Surrogate-model predictions for known or invented materials

Task: estimate the ML-r²SCAN result for CdSe(0001̄) with a RhGe overlayer.
Answer: energy per unit interface area 1.08 J m-2